MgO(100) on a LiF(100) substrate | ML-r2SCAN+rVV10 with HSE06 band edges | valence offset (film less substrate): 3.31 eV
PbTe(111) on a Zn2SnO4(010) [spinel (110)] substrate | ML-r2SCAN+rVV10 with HSE06 band edges | valence offset (film less substrate): 2.19 eV
cubic LaAlO3(110) on a FeSe2(001) substrate | ML-r2SCAN+rVV10 with HSE06 band edges | valence offset (film less substrate): -2.53 eV
Fd-3m Ca2Ta2O7(100) on P212121 BaGeO3(001) | ML-r2SCAN+rVV10 with HSE06 band edges | valence offset (film less substrate): 2.05 eV
BaTe2(112) on a hexagonal CdS(11-20) substrate | ML-r2SCAN+rVV10 with HSE06 band edges | valence offset (film less substrate): 1.61 eV
Rb2TeCl6(100) on an orthorhombic CsPbBr3(010) substrate | ML-r2SCAN+rVV10 with HSE06 band edges | valence offset (film less substrate): -1.11 eV
Immm RbO(001) on F-43m InP(110) | ML-r2SCAN+rVV10 with HSE06 band edges | valence offset (film less substrate): 0.77 eV
CuInSe2(101) on a Cs2O(10-14) substrate, fit 3 | ML-r2SCAN+rVV10 with HSE06 band edges | valence offset (film less substrate): -0.39 eV
RbLuSe2(10-14) on a KPrTe2(0001) substrate | ML-r2SCAN+rVV10 with HSE06 band edges (remark: 4f levels left out) | valence offset (film less substrate): -1.80 eV
SrTiO3(110) on an InGaO3(0001) substrate | ML-r2SCAN+rVV10 with HSE06 band edges | valence offset (film less substrate): 0.59 eV
rhombohedral Al2O3(01-12) on a Rb2HgO2(101) substrate | ML-r2SCAN+rVV10 with HSE06 band edges | valence offset (film less substrate): -0.66 eV
MgBr2(0001) on a La3TaO7(100) substrate | ML-r2SCAN+rVV10 with HSE06 band edges | valence offset (film less substrate): -3.62 eV